Estimates for ideal, clean interfaces

Within surrogate r2SCAN+rVV10, a film of orthorhombic CuTe(001) on hexagonal WC(10$\bar{1}$0) is found to have an interfacial work of separation of 0.56 J/m^2.
a film of tetragonal Nb$_{3}$Si(110) on tetragonal TaO$_{2}$(100) was studied in surrogate r2SCAN+rVV10, where its interfacial work of separation equals 3.15 J/m^2.